These calculated values have been blurred a little, so none is exact

| crystal | case | functional | result |
|---|---|---|---|
| m-HfO2 | Si on Hf's site next to Ti on Hf's site | approximate HSE06 | 0/-1 level relative to the VBM 4.19 eV |
| silicon | Bi-on-Si substitution next to a single Bi atom replacing Si | approximate HSE06 | pair binding energy at total charge 0 0.4 eV |
| wurtzite GaN | first-neighbour pair formed by As on the N sublattice and one B atom in place of a host Ga atom | approximate HSE06 | binding energy (positive if they attract) (As_N(+1) + B_Ga(0) → As_N–B_Ga(+1)) 0.99 eV |
| sapphire (Al2O3) | Y-on-Al substitution with Ge substituting for Al as its nearest neighbour | approximate HSE06 | binding energy in the neutral charge state 0.34 eV |